Rough figures, taken from calculations and perturbed at random

zinc-blende GaSb [F-43m], Zn on Ga's site next to Zn on Ga's site by approximate HSE → E_bind for neutral defects (> 0 is attractive) -0.13 eV
SiO2 [P3221], vanadium migration by the interstitial mechanism, α-quartz, charge +2, unpaired electrons: 3 by approximate r²SCAN → E_mig along [0 0 1] 0.46 eV
o-hafnium oxide [Pca2₁], complex of a C-for-O substitution and a H interstitial (C_O–Hᵢ) by approximate HSE → transition level ε(+1/-1) measured from the VBM 2.8 eV
m-zirconia, complex of a Ca-for-Zr substitution and an O vacancy (Ca_Zr–V_O) by approximate HSE → E_bind for Fermi energy at the conduction band edge (> 0 is attractive) -0.19 eV
diamond cubic Si [Fd-3m], Bi on Si's site next to P on Si's site by approximate HSE → E_bind for Bi_Si× + P_Si• + e⁻ ⇌ (Bi_Si-P_Si)× (> 0 is attractive) 0.97 eV
Ir [Fm-3m], Ag migration by the vacancy mechanism, fcc, on Ir's site, paired with a vacancy of Ir by approximate r²SCAN → migration barrier in all three dimensions 2.03 eV
ZrSiO4 [I41/amd], N on O's site next to a vacancy of O by approximate HSE (remark: N_O–v_O(+1) has rearranged away from the named sites) → transition level ε(+2/+1) measured from the VBM 1.33 eV
corundum alumina [R-3c], diffusion of Al-site In via Al vacancies, charge state -3 by approximate HSE → migration barrier in all three dimensions 1.88 eV
hexagonal boron nitride, complex of a N-on-B antisite and a H interstitial (N_B–Hᵢ) by approximate HSE (remark: the host may rearrange around N_B(-1)) → E_bind for N_B′ + Hᵢ′ ⇌ (N_B-Hᵢ)′′ (> 0 is attractive) 2.01 eV
wurtzite gallium nitride, complex of a Be-for-Ga substitution and a Ga vacancy (Be_Ga–V_Ga) by approximate HSE (remark: Be_Ga–v_Ga can rearrange into a lower defect) → transition level ε(-1/-2) measured from the VBM 2.2 eV
ZB gallium arsenide, complex of a Si-for-As substitution and a Sn-for-Ga substitution (Si_As–Sn_Ga) by approximate HSE → E_bind for Si_As′ + Sn_Ga• ⇌ (Si_As-Sn_Ga)× (> 0 is attractive) 0.58 eV
alpha-quartz GeO2 [P3121], N on O's site by approximate HSE → transition level ε(+1/0) measured from the VBM 1.53 eV